Estimates, from a fitted model

# ML-estimated relative permittivity; ML-estimated highest Raman-active frequency [cm-1]; ML-estimated enthalpy of formation ΔH_f [eV/atom]
rubidium yttrium magnesium fluoride (Rb4YMgF9) = 7.0 490 -3.6
lithium copper nitride (LiCuN) = 12 780 -0.17
RbTc3ClO9 = 7.7 970 -1.6
PdCl = 8 320 -0.47
Na4SiTe4 = 9 370 -0.8
Pb2HgTbClO6 [#14] = 18 860 -1.4
Se0.94S0.06 = 11 350 0.03
Ti7Sm6CaSi3O30 = 29 970 -3.5
Ho2SCO4 = 14 1600 -2.8
strontium nickel oxide (SrNi3O4) = 10 610 -1.7
potassium tantalum gallium oxide (K2TaGaO5) = 11 890 -2.6
gallium aluminum telluride (Ga0.588Al0.252Te) = 12 360 -0.58
Ba2Mg0.95Ni0.05O6W = 18 820 -3.0
Re3P7 [Im-3m] = 26 520 -0.46
praseodymium zirconium oxide (Pr4Zr3O12) = 26 730 -3.8
Fe2MgB2O7 = 13 1200 -2.4
iron bismuth oxide (FeBi2O4) [#227] = 22 610 -1.4
CuSn2B2O8 = 9 1200 -2.1
Pb2MoSeO8 = 28 940 -1.4
Cd0.2Zn0.8F2 = 8 510 -2.6
barium lutetium indium oxide (BaLu2In2O7) = 20 690 -2.9
rubidium niobium molybdenum oxide (RbNbMoO6) = 24 1000 -2.4
lead bromide (PbBr4) = 9 230 -0.56
B1.6Ga0.4Ti2SiO9 = 12 1300 -3.0